Approximate values from a learned model for known or invented materials (not first-principles results):

According to ML-DFT (r2SCAN), Dy₄SiO₈ (Pnma, #62) has a me* of 0.81 m_0.

According to ML-r²SCAN+U and HSE06, SrZnNi(TaO4)2 (P-1) has an ε(0) of 17.3.